Rough figures, taken from calculations and perturbed at random

According to approximate HSE06, Mg on the Hf sublattice in the first coordination shell of substitutional N on the O site in monoclinic HfO2 (remark: Mg_Hf–N_O(+3) has rearranged away from the named sites; the host may rearrange around N_O(+3)) has an association energy for Mg_Hf(0) + N_O(+3) → Mg_Hf–N_O(+3) of 3.36 eV.